Estimates for ideal, clean interfaces

Task: estimate the surrogate r2SCAN+rVV10 result for germanium dioxide (10-10) [P3121]/SnSb2Te4(0001) [R-3m].
Answer: work of separation W_sep 0.6 J/m^2

Task: estimate the surrogate r2SCAN+rVV10 result for ruthenium(10-11) [P63/mmc]/zirconia(111) [Fm-3m] (remark: this method failed a lab check: work of separation).
Answer: work of separation W_sep 1.5 J/m^2

Task: estimate the surrogate r2SCAN+rVV10 result for F-43m GaAs(110) on R-3m KDyS2(10-14).
Answer: work of separation W_sep 0.5 J/m^2

Task: estimate the surrogate r2SCAN+rVV10 result for LaPd3(111) [Pm-3m]/germanium selenide (100) [Pnma] (remark: this method failed a lab check: work of separation).
Answer: work of separation W_sep 1.4 J/m^2

Task: estimate the surrogate r2SCAN+rVV10 result for the lanthanum oxyorthosilicate (−101) (X1 oxyorthosilicate structure)–strontium(111) interface (remark: this method failed a lab check: a work of adhesion's change between two substrates).
Answer: work of separation W_sep 0.8 J/m^2

Q: What does surrogate r2SCAN+rVV10 give for sodium(110) [Im-3m]/MgBe2N2(0001) [P-3m1] (remark: this method failed a lab check: work of separation)?
A: The work of separation W_sep is 0.3 J/m^2.

Q: What does surrogate r2SCAN+rVV10 give for F-43m GaP(100) on I4/mmm Cs2HgO2(001)?
A: The work of separation W_sep is 0.4 J/m^2.

Q: What does surrogate r2SCAN+rVV10 give for zirconium(10-11) [P63/mmc]/Gd2BiO2(001) [I4/mmm]?
A: The work of separation W_sep is 2.9 J/m^2.

Q: What does surrogate r2SCAN+rVV10 give for InGaN2(100) [Pmc21] [wurtzite (11-20)]/calcium zirconate (010) [Pnma]?
A: The work of separation W_sep is 2.5 J/m^2.

Q: What does surrogate r2SCAN+rVV10 give for ZrRh3(100) [Pm-3m]/calcium fluoride (110) [Fm-3m] (remark: this method failed a lab check: work of separation)?
A: The work of separation W_sep is 0.9 J/m^2.

Q: What does surrogate r2SCAN+rVV10 give for Fm-3m Pd(111) on I4/mcm W5Si3(110)?
A: The work of separation W_sep is 4.9 J/m^2.

Task: estimate the surrogate r2SCAN+rVV10 result for P6/mmm LaZn5(11-21) on P6/mmm TaB2(10-12).
Answer: work of separation W_sep 3 J/m^2

Task: estimate the surrogate r2SCAN+rVV10 result for Ba3As2O8(01-12) [R-3m]/lanthanum rhodate (001) [Pnma].
Answer: work of separation W_sep 1.4 J/m^2

Task: estimate the surrogate r2SCAN+rVV10 result for Fd-3m Si(110) on Fm-3m NaCl(100).
Answer: work of separation W_sep 0.2 J/m^2

Q: What does surrogate r2SCAN+rVV10 give for ScPt(110) [Pm-3m]/cobalt(111) [Fm-3m]?
A: The work of separation W_sep is 3.3 J/m^2.

Q: What does surrogate r2SCAN+rVV10 give for TiAlN2(001) [P4/mmm] [rock salt (100)]/Co2FeAl(111) [Fm-3m]?
A: The work of separation W_sep is 3.3 J/m^2.